Machine-learning estimates, not calculations

According to surrogate HSE06, the I_O-Lu_Hf pair in monoclinic HfO2 [P21/c] has a neutral complex dissociation energy of 5.29 eV. According to surrogate r2SCAN, O migration by the interstitial mechanism in SiC [F-43m] (3C, charge -2) has a hopping barrier for long-range diffusion of 2.99 eV.